# Learned estimates of DFT results (not simulated directly)

- La2MgZn3Cr4O15 (P-1): ML-r²SCAN+U shear modulus μ 77 GPa
- triclinic Zr₇Ta₈GaC₁₆ (P1̄, No. 2): ML-r2SCAN shear modulus μ 205 GPa
- orthorhombic Cs₁₂Ag₅CuSnV₅S₂₀Se₄ (F222, No. 22): ML-r²SCAN+rVV10 shear modulus μ 7.0 GPa
- Ca4Mn3SIn8O20 (P-6m2): ML-r²SCAN+U shear modulus μ 53 GPa
- monoclinic K₂ZnGeTe₂Se₂ (C2/c, No. 15): ML-r²SCAN+rVV10 shear modulus μ 9.4 GPa
- CuGa2C8N8 (C2/m): ML-r²SCAN+rVV10 shear modulus μ 9.1 GPa
- triclinic Ag₈Ge₅Pd₂Au₅ (P1̄, No. 2): ML-r2SCAN shear modulus μ 21.0 GPa
- orthorhombic RbBaF₃ (Pnma, No. 62): ML-r2SCAN shear modulus μ 11.6 GPa
- NiHfF6 (R-3): ML-r2SCAN shear modulus μ 24.1 GPa
- roterbärite (BiCuPdSe₃): ML-r2SCAN shear modulus μ 20.1 GPa
- orthorhombic Hf₄Sc₂AlIn₃Rh₁₀ (Ima2, No. 46): ML-r2SCAN shear modulus μ 63 GPa
- hexagonal Sr₃Ca₂Zr₃ScPt₆ (P6₃/mmc, No. 194): ML-r2SCAN shear modulus μ 25.1 GPa
- hexagonal ZrAl₅ (P6̄2m, No. 189): ML-r2SCAN shear modulus μ 45.2 GPa
- Zr4PtZn (I422): ML-r2SCAN shear modulus μ 23.8 GPa
- monoclinic CoIn₂Si₂ (C2/m, No. 12): ML-r2SCAN shear modulus μ 33.3 GPa
- tetragonal MgGe₂Bi₂ (I4₁/amd, No. 141): ML-r²SCAN+rVV10 shear modulus μ 15.2 GPa
- rhombohedral V₄MoSe₉S (R3m, No. 160): ML-r²SCAN+rVV10 shear modulus μ 28.0 GPa
- orthorhombic Li₂Ag₆Sb₃Te₄As (Amm2, No. 38): ML-r2SCAN shear modulus μ 14.8 GPa
- orthorhombic YB₅O₆(OH)₄·2H₂O (Aea2, No. 41): ML-r²SCAN+rVV10 shear modulus μ 30.0 GPa
- orthorhombic Ca₃Cu₄Ge₄ (Immm, No. 71): ML-r2SCAN shear modulus μ 44.6 GPa
- monoclinic Mg₂InIrTeO₈ (C2, No. 5): ML-r2SCAN shear modulus μ 62 GPa
- triclinic Ga₇Ge₄Sb₈Au (P1, No. 1): ML-r2SCAN shear modulus μ 32.2 GPa
- Ca4CoPt2SN4 (Pmmm): ML-r2SCAN shear modulus μ 56 GPa
- triclinic Sr₂Cu₂C₂O₇ (P1̄, No. 2): ML-r²SCAN+U+rVV10 shear modulus μ 25.1 GPa